compound & functional & remark & E$_{form}$ [eV atom⁻¹] \\
\hline
Co$_{75}$Nb$_{16}$B$_{9}$ metallic glass & ML-r²SCAN & a learned potential made the glass & 0.05 \\
amorphous Hf40Sc34Zr26 oxynitride with 49% N & ML-r²SCAN+rVV10 & a learned potential made the glass & -2.73 \\
amorphous In77Ga14Si9 oxide & ML-r²SCAN+rVV10 & a learned potential made the glass & -1.93 \\
a-H$_{50}$Si$_{35}$O$_{15}$ (mass density 1.941 g cm⁻³) & ML-r²SCAN+rVV10 & a learned potential made the glass & -0.56 \\
Fe$_{94}$B$_{4}$Zr$_{2}$ metallic glass & ML-r²SCAN & a learned potential made the glass & 0.11 \\
a-N$_{45}$Si$_{55}$ (mass density 2.712 g cm⁻³) & ML-r²SCAN+rVV10 & a learned potential made the glass & -0.73 \\
amorphous Fe61B18Co10Ta11 & ML-r²SCAN & a learned potential made the glass & 0.03 \\
a-Si$_{53}$Nb$_{24}$H$_{23}$ (mass density 2.770 g cm⁻³) & ML-r²SCAN+rVV10 & a learned potential made the glass & 0.13 \\
a-Sb$_{54}$Se$_{31}$Ta$_{15}$ & ML-r²SCAN+rVV10 & a learned potential made the glass & -0.20 \\
a-ZrO$_{2}$-TiO$_{2}$-SiO$_{2}$ (molar ratio 42:39:19) & ML-r²SCAN+rVV10 & a learned potential made the glass & -3.37 \\
a-Mo$_{62}$H$_{33}$Ga$_{5}$ (mass density 1.624 g cm⁻³) & ML-r²SCAN+rVV10 & a learned potential made the glass & 0.24 \\
amorphous Hf70Mg18La12 oxide & ML-r²SCAN+rVV10 & a learned potential made the glass & -3.64 \\